Surrogate-model predictions

compound & method & remark & ideal work of separation (W_sep) [J/m²] \\
\hline
P-3m1 Sc2C(0001) on P-3m1 Ba5Nb4O15(0001) & ML-predicted r2SCAN+rVV10 & this method failed a lab check: work of separation & 1.9 \\